Estimates, from a fitted model

For each compound: ML-estimated volume per atom [Å³]; ML-estimated shear modulus [GPa]; ML-estimated bulk modulus B [GPa]; ML-estimated thermal conductivity [W/(m K)]; ML-estimated enthalpy of formation [eV/atom]
Cl5H4Mo2O6Se4, 18.27, 7.7, 15.3, 1.25, -0.93
KCeP₄O₁₂, 13.77, 30.7, 52, 2.75, -2.80
Tb3InTe6, 31.7, 21.5, 46.5, 0.73, -1.32
Sn₀.₄₁Ge₀.₅₉Sb₂Te₄, 31.0, 18.8, 34.2, 0.63, -0.18
GeO₄Te, 14.07, 27.0, 40.0, 2.67, -1.50
Ca2Ga10Fe3, 16.85, 48.7, 85, 13.3, -0.31
TlAsSrS₄, 25.9, 13.4, 27.5, 0.76, -0.85
VOs₂Zr₀.₃B₁.₇C, 10.55, 151, 321, 15.0, -0.39
ZrTl2Ag2Se4, 25.9, 14.2, 35.0, 0.336, -0.66
B₁.₈N₀.₂O₃, 10.71, 32.7, 50, 6.0, -2.40
KRb₂Br₃O₉, 17.97, 11.5, 18.8, 0.93, -0.76
K2Dy2As2Se9, 28.0, 12.3, 24.2, 0.83, -1.07
Dy₂CdFe₂ [Cmmm], 20.6, 33.4, 71, 9.4, -0.18
LaAs₃H₈O₇, 12.13, 12.2, 26.2, 1.43, -1.23
LiCuHSeO5, 10.75, 27.6, 50.0, 2.45, -1.19
LiNaEuNbO₅, 12.40, 51, 94, 2.70, -2.91
Sb₂VS₂, 21.2, 29.8, 58, 1.87, -0.56
CsBeH₃, 17.62, 11.4, 14.9, 3.04, -0.27
Ge₃Ti₃Sn₄Se₉S₈, 23.4, 18.0, 30.5, 0.91, -0.72
CsMnAu₃C₆N₆, 20.0, 10.5, 18.6, 1.68, 0.17
Ti₄.₉₇Mo₀.₀₃Ga₃, 16.49, 67, 122, 3.74, -0.43
Ag₅SnP₃, 18.97, 24.8, 70, 5.8, -0.03
La₅Re₃NiBr₁₆, 29.7, 12.3, 28.8, 0.68, -1.67
K₃Y₁₃, 39.3, 12.5, 23.8, 7.3, 0.00